Nb2PtSe2S4 [C2/m]
functional: ML-r2SCAN+rVV10
elastic constant C44: 31.7 GPa

Ag6SeF12 [R-3, No. 148]
functional: ML-DFT-r2SCAN
elastic constant C44: 8.3 GPa

Ba3Ga2Sn4 [C2/m, No. 12]
functional: ML-DFT-r2SCAN
elastic constant C44: 28.3 GPa

MgSm2Te4 [R-3m]
functional: ML-r2SCAN+rVV10
elastic constant C44: 14.0 GPa

Mg3Al4Ga2Co8Ni4Ir6 [R3m, No. 160]
functional: ML-DFT-r2SCAN
elastic constant C44: 70.7 GPa

C18H12Br2MnN6 [P-1]
functional: ML-r2SCAN+rVV10
elastic constant C44: 6.5 GPa

Hf3ScB8 [P6/mmm, No. 191]
functional: ML-DFT-r2SCAN
elastic constant C44: 236.0 GPa

Zn3Te4H6Se2O24 [P21/c, No. 14]
functional: ML-DFT-r2SCAN
elastic constant C44: 28.3 GPa

Ir3DyW4 [Pca21, No. 29]
functional: ML-DFT-r2SCAN
elastic constant C44: 106.0 GPa

Sr6Cd3In2AgHg [P4mm, No. 99]
functional: ML-DFT-r2SCAN
elastic constant C44: 22.8 GPa

C4H5N2O3P [P21/c]
functional: ML-r2SCAN+rVV10
elastic constant C44: 10.8 GPa

Ba2Sr2La8Cu6SbAs [R-3m, No. 166]
functional: ML-DFT-r2SCAN
elastic constant C44: 12.0 GPa

YPd4Au [Cmmm, No. 65]
functional: ML-DFT-r2SCAN
elastic constant C44: 56.7 GPa

BaLa8Bi4 [C2/m]
functional: ML-DFT-r2SCAN
elastic constant C44: 22.3 GPa

Sr2In2Zn [Cmcm]
functional: ML-DFT-r2SCAN
elastic constant C44: 22.3 GPa

Eu2ScTaO6 [R3m, No. 160]
functional: ML-DFT-r2SCAN
elastic constant C44: 77.8 GPa

Zr2PdRu5Si2 [P4/mbm, No. 127]
functional: ML-DFT-r2SCAN
elastic constant C44: 108.2 GPa

Sr6Ca2Sc2B4Pt3O23 [C2/c, No. 15]
functional: ML-DFT-r2SCAN
elastic constant C44: 60.1 GPa

In(O2)F4 [C2/m, No. 12]
functional: ML-DFT-r2SCAN
elastic constant C44: 21.8 GPa

La2RuZn16 [R3m, No. 160]
functional: ML-DFT-r2SCAN
elastic constant C44: 47.2 GPa

CuTaWO6 [P42nm]
functional: ML-r2SCAN+U
elastic constant C44: 59.3 GPa

Cs2SiTe3 [Cmc21, No. 36]
functional: ML-DFT-r2SCAN
elastic constant C44: 4.0 GPa

Ba3TiRhO6 [R-3c, No. 167]
functional: ML-DFT-r2SCAN
elastic constant C44: 44.5 GPa

Nb8SnP2 [P4/mmm, No. 123]
functional: ML-DFT-r2SCAN
elastic constant C44: 76.4 GPa